Estimates for ideal, clean interfaces

* rutile RuO₂(110)/tetragonal LaOCl(001): surrogate r²SCAN+rVV10 (remark: this method failed a lab check: work of separation) interface separation energy 0.51 J m-2